Note: every value here is a machine-learned estimate of the named method's result; none was calculated or measured. Some random noise has been added.

Property: binding energy (neutral pair from neutral constituents, isolated defects minus complex); system: a La_Ti-O_i pair in anatase TiO2 (No. 141); ML-predicted HSE06 value: about 0.4 eV.
The ML-predicted r2SCAN interfacial dopant segregation energy for interstitial carbon at the interface of Yb3Ge5 on Ge (100) (remark: an idealized interface) is -2.67 eV.
With ML-predicted r2SCAN, the relaxed work of separation for Pt (111) on ZrO2 (001) (baddeleyite structure) with a sheet density of 2.8e14 fluorine atoms per cm² trapped beneath the film (remark: not checked against measurements) is 1.2 J/m2.
Checked the ML-predicted HSE06 binding energy (isolated defects minus complex) for neutral pair from neutral constituents for the Sr$_\text{Ge}$–Cr$_\text{Si}$ pair in zinc-blende SiGe (ordered alloy) and got about 2.1 eV.
In this work, the minimum segregation energy (interface minus semiconductor interior, at the most favourable site) for a substitutional zinc atom in the interfacial region of TaC/SiGe (110) (remark: an idealized interface) at the ML-predicted r2SCAN level is about -0.61 eV.
